# Output of a DFT surrogate

formula & space group & system & method & remark & result \\
\hline
Ta(110) on top of Al$_{2}$SiO$_{5}$(001) & - & - & ML-r2SCAN+rVV10 with HSE06 band edges & - & n-type barrier height 3.04 eV \\
cubic Mo$_{3}$Ge(110) contact on TiPtSi(110) [F-43m] & - & - & ML-r2SCAN+rVV10 with HSE06 band edges & this method failed a lab check & n-type barrier height 0.96 eV \\
NaInO$_{2}$ & P6$_{3}$/mmc, #194 & - & ML-r²SCAN & - & electron effective mass 0.30 m_0 \\
Rb$_{4}$Ti$_{3}$Se$_{14}$ & C2/c, #15 & (1 1 -1)-oriented surface, from the bulk band edges & ML-r²SCAN & - & E$_{vac}$ − E$_{VBM}$ 4.44 eV \\
Ce$_{3}$VBi$_{4}$At$_{2}$Pd$_{3}$ & I-43d, #220 & at 300 kelvin & ML-r2SCAN+rVV10 & - & κ$_{L}$ (isotopically pure) 0.99 W/(m·K) \\
amorphous Ti0.8P0.2O2.1 on 4H-SiC & - & - & ML-r2SCAN with hybrid band edges & a learned potential made the glass; this method failed a lab check & conduction-edge offset (insulator minus the semiconductor) 0.11 eV \\
LaRh2 on AlN(000-1) & - & - & ML-r2SCAN with HSE06 band edges & this method failed a lab check & n-type barrier height 2.63 eV \\
Ho$_{4}$C$_{3}$O$_{12}$ & Cmcm, #63 & - & ML-r2SCAN+rVV10 & 4f levels left out & predicted band gap 5.25 eV \\
YMg$_{3}$AsP$_{2}$ & R-3m, #166 & - & ML-r²SCAN & - & electronic dielectric permittivity ε$_{el}$ (r2SCAN meta-GGA) 8.5 \\
Na(110) on SnO2(100) (rutile structure) & - & - & ML-r2SCAN+rVV10 with HSE06 band edges & - & n-type barrier height -0.74 eV \\
Fe11O16 & C2221 & - & ML-r²SCAN & - & Tr(κ$_{L}$)/3 of the isotopically pure material at 300 K (BTE, r2SCAN functional) 5.4 W/(m·K) \\
NbHf2Si4 & Immm & - & ML-r²SCAN & - & rigidity modulus 103 GPa \\